# Machine-learning estimates for known or invented materials (not first-principles results)

| Compound | Space group | Method | Mean electron mass [electron masses] |
|---|---|---|---|
| C6H24Br2N4La2 | P21/c | ML-r²SCAN+rVV10 | 15.8 |